Approximate values from a learned model for real and hypothetical materials (not first-principles results)

[ML-r²SCAN+D4] rhombohedral Ge₂Te₃ (R3̄m, No. 166): formation energy = -0.03 eV per atom
[ML-r²SCAN] orthorhombic B₈Ni₇Sr₂Ta₂ (P222, No. 16): formation energy = -0.40 eV per atom
[an ML model of a learned potential] glassy Ge₁₇Si₁₈As₉Te₅₆: volumetric mass density = 4.72 g/cm³
[ML-HSE] tetragonal AlCuO₃SSr₂ (P4/nmm, No. 129), Cu monovacancy (V_Cu) (remark: further charges may be stable): (0/-) acceptor level above the valence band = 0.09 eV
[ML-r²SCAN] triclinic B₁₅Fe₈Tl (P1, No. 1): shear modulus μ = 132 GPa
[ML-r²SCAN+rVV10] glassy 32.5B₂O₃·43.7HfO₂·23.8WO₃ (remark: a learned potential made the glass): ΔE_form = -2.82 eV per atom
[an ML model of a dielectric-dependent hybrid+SOC] β-Al₀.₇₅In₀.₅Ga₀.₇₅O₃/β-AlIn₀.₂₅Ga₀.₇₅O₃ heterojunction on a (010) β-Al₀.₇₅Ga₁.₂₅O₃ substrate (remark: this method failed a lab check): ΔEc (second layer relative to the first layer) = 0.75 eV
[ML-r²SCAN] orthorhombic Ir₄Mn₁₀RhRu₆₃ (Cmcm, No. 63): bulk modulus = 283 GPa
[ML-r²SCAN] hexagonal Ge₃Ti₄V (P6₃22, No. 182): bulk modulus = 138 GPa
[ML-r²SCAN+rVV10] glassy Ni₇₃H₂₇ (1.988 g/cm3) (remark: a learned potential made the glass): Young's modulus of elasticity = 119 GPa
[ML-r²SCAN] orthorhombic HgNb₂O₆ (Pbcn, No. 60): bulk modulus = 122 GPa
[ML-r²SCAN] monoclinic Mg₈O₁₅ (C2/m, No. 12), (001) surface plane: ionization potential (IP) = 5.77 eV
[ML-HSE] amorphous Si85Ti15 oxide (remark: a learned potential made the glass): estimated bandgap with tail states = 5.29 eV
[an ML model of the study of adsorption in HSE06 (starting from r²SCAN's structures)] monoclinic Bi₃Ir (P2₁/c, No. 14), (010) surface plane: HSE06 adsorption energy of CO = -1.19 eV
[ML-r²SCAN] tetragonal NaORb (P4/nmm, No. 129), (101) surface plane: surface energy = 0.37 J m⁻²
[ML-r²SCAN, quasi-harmonic to first order] triclinic As₄FeSi₄ (P1, No. 1): average linear CTE at 300 K (r2SCAN) = 6.3 10⁻⁶/K
[ML-r²SCAN+rVV10] tetragonal Ge₇Hf₄P₁₂Sc₂₉Te₁₄ (I4/m, No. 87): free-carrier plasma frequency = 2.37 eV
[ML-r²SCAN] orthorhombic Nb₂NiSi₂ (Immm, No. 71): formation energy = -0.75 eV per atom
[ML-r²SCAN] orthorhombic Ba₃CCl₄O₃ (Pnma, No. 62), (010) surface plane: ionization potential (IP) = 6.03 eV
[ML-r²SCAN+rVV10] glassy 60.7SiO₂·27SrO·12.4La₂O₃ (remark: a learned potential made the glass): ΔE_form = -3.30 eV per atom
[an ML model of a dielectric-dependent hybrid+SOC] β-Al₁.₂₅Ga₀.₇₅O₃/β-Al₀.₅In₀.₂₅Ga₁.₂₅O₃ heterojunction on a (001) β-Ga₂O₃ substrate (remark: this method failed a lab check): ΔEc (second layer relative to the first layer) = -0.91 eV
[ML-r²SCAN+rVV10] tetragonal Bi₁₅Rb₄S₈Sb₅Te₂₄ (P4/mmm, No. 123): mh* = 0.316 m₀
[ML-HSE] monoclinic Ba₄MgO₁₂Te₂Zn (P2₁, No. 4): estimated band-gap energy = 3.57 eV
[ML-r²SCAN] BaOs/a-HfO₂ gate stack (remark: a learned potential made the glass; this method failed a lab check): eWF = 3.31 eV